Predictions of a model fitted to DFT (not calculations).

| Crystal | Functional | Remark | Electron barrier [eV] |
|---|---|---|---|
| a-SiO₀.₈N₀.₈/InGaP₂ interface | ML-r²SCAN with hybrid band edges | a learned potential made the glass; this method failed a lab check | 3.02 |
| amorphous Y0.7Ga0.3O1.5 on InGaAs2 | ML-r²SCAN with hybrid band edges | a learned potential made the glass; this method failed a lab check | 2.25 |
| amorphous Be0.7Zn0.3O1 on GaN | ML-r²SCAN with hybrid band edges | a learned potential made the glass; this method failed a lab check | 1.58 |
| a-Sm₀.₉Si₀.₁O₁.₅₅/WSe₂ monolayer interface | ML-r²SCAN with hybrid band edges | a learned potential made the glass; this method failed a lab check; 4f levels left out | 2.65 |